At the ML-r²SCAN level, K1 La1 O6 Ti2 [R3] shows a r2SCAN band gap without spin-orbit coupling of 3.00 eV.
According to ML-HSE06 + SOC, the AlAs/ZnSe heterojunction, pseudomorphic on GaAs(001) has a predicted band gap of AlAs of 2.00 eV.